Machine-learning estimates, not calculations

With estimated hybrid DFT (HSE06), we obtain for Fe on Hf's site next to Na on Hf's site in monoclinic HfO2 [P21/c] (remark: shallow levels aren't counted) a transition level above valence band (-2/-3) of 2.12 eV.

Calculations on the S_O–Ca_Ti pair in anatase TiO2 with ML-estimated hybrid DFT (HSE06) yield a binding energy (positive if they attract) (Ca_Ti(-2) + S_O(0) → Ca_Ti–S_O(-2)) of 0.02 eV.

Calculations on B on Al's site next to Na on Al's site in theta-Al2O3 [C2/m] with ML-hybrid DFT (HSE06) (remark: shallow levels aren't counted) yield a transition level above valence band (0/-1) of 1.27 eV.

Calculations on the S_O–Mo_Ge pair in α-quartz GeO2 [No. 152] with ML-estimated hybrid DFT (HSE06) (remark: shallow levels aren't counted) yield a transition level above valence band (+3/+2) of 0.21 eV.